Task: estimate the ML-r2SCAN+rVV10 result for CsCl-type LiTl(111) grown on fcc Al(111) (remark: this method failed a lab check).
Answer: separation work 1.3 J/m²

Task: estimate the ML-r2SCAN+rVV10 result for γ′-Cu₃Al(100) grown on tetragonal Nb₄N₅(001) (remark: this method failed a lab check).
Answer: separation work 1.9 J/m²

Q: What does ML-r2SCAN+rVV10 give for cubic Sc₄C₃(100) grown on InSe(0001) [P6₃/mmc] (remark: this method failed a lab check)?
A: The separation work is 1.2 J/m².

Task: estimate the ML-r2SCAN+rVV10 result for orthorhombic TiGe₂(001) grown on δ-NbN(100) (remark: this method failed a lab check).
Answer: separation work 2.1 J/m²

Task: estimate the ML-r2SCAN+rVV10 result for tetragonal NbP(001) grown on tetragonal CuGaSe₂(110) (remark: this method failed a lab check).
Answer: separation work 2.5 J/m²

Task: estimate the ML-r2SCAN+rVV10 result for monoclinic TaTe₂(201̄) grown on cubic PrN(100) (remark: this method failed a lab check).
Answer: separation work 0.7 J/m²

Task: estimate the ML-r2SCAN+rVV10 result for orthorhombic CaAg(010) grown on cubic BaSnO₃(100) (remark: this method failed a lab check).
Answer: separation work 2.6 J/m²

Q: What does ML-r2SCAN+rVV10 give for hexagonal Zr(101̄0) grown on tetragonal Hf₃Ge₂(100) (remark: this method failed a lab check)?
A: The separation work is 3.8 J/m².

Task: estimate the ML-r2SCAN+rVV10 result for Fm-3m Ir(111) on Pm-3m HoTl(100) (remark: this method failed a lab check).
Answer: separation work 4.9 J/m²

Task: estimate the ML-r2SCAN+rVV10 result for delafossite PtCoO₂(011̄2) grown on cubic TaC(100) (remark: this method failed a lab check).
Answer: separation work 2.1 J/m²

Q: What does ML-r2SCAN+rVV10 give for B20 PdGa(100) grown on tetragonal Nb₃Si₂(111) (remark: this method failed a lab check)?
A: The separation work is 3.1 J/m².

Q: What does ML-r2SCAN+rVV10 give for tetragonal Fe₂B(001) grown on pyroxene-type BiGaO₃(010), lattice match 3 (remark: this method failed a lab check)?
A: The separation work is 0.8 J/m².

Q: What does ML-r2SCAN+rVV10 give for R-3m Y2C(0001) on Amm2 SrNb6O16(010) (remark: this method failed a lab check)?
A: The separation work is 3.3 J/m².

Task: estimate the ML-r2SCAN+rVV10 result for rutile RuO₂(101) grown on rhombohedral KLaO₂(0001) (remark: this method failed a lab check).
Answer: separation work 0.5 J/m²

Task: estimate the ML-r2SCAN+rVV10 result for Fd-3m ZnGa2O4(100) on Pa-3 PtAs2(110) (remark: this method failed a lab check).
Answer: separation work 1.6 J/m²

Task: estimate the ML-r2SCAN+rVV10 result for P42/ncm AuBr(001) on Pm-3m BaSnO3(110) (remark: this method failed a lab check).
Answer: separation work 0.3 J/m²

Q: What does ML-r2SCAN+rVV10 give for F-43m AlP(111)B on Pnma MoO3(100) (remark: this method failed a lab check)?
A: The separation work is 1.1 J/m².

Task: estimate the ML-r2SCAN+rVV10 result for cubic Ir₃Ge₇(110) grown on tetragonal AlInAs₂(100) [zincblende (110)] (remark: this method failed a lab check).
Answer: separation work 1.5 J/m²

Q: What does ML-r2SCAN+rVV10 give for orthorhombic BaPdS₂(010) grown on tetragonal CuGaSe₂(110) (remark: this method failed a lab check)?
A: The separation work is 0.6 J/m².

Task: estimate the ML-r2SCAN+rVV10 result for tetragonal MgF₂(101) grown on orthorhombic W₂C(010) (remark: this method failed a lab check).
Answer: separation work 1.5 J/m²

Q: What does ML-r2SCAN+rVV10 give for fcc Au(100) grown on orthorhombic BaTiO₃(010) (remark: this method failed a lab check)?
A: The separation work is 0.8 J/m².

Task: estimate the ML-r2SCAN+rVV10 result for C15 YNi₂(111) grown on orthorhombic Sr₃P₄(010) (remark: this method failed a lab check).
Answer: separation work 2.2 J/m²

Task: estimate the ML-r2SCAN+rVV10 result for cubic PbS(100) grown on B2 VTc(110) (remark: this method failed a lab check).
Answer: separation work 2.5 J/m²

Q: What does ML-r2SCAN+rVV10 give for orthorhombic ZrSi(010) grown on hexagonal Pd₂Ge(101̄0) (remark: this method failed a lab check)?
A: The separation work is 3.0 J/m².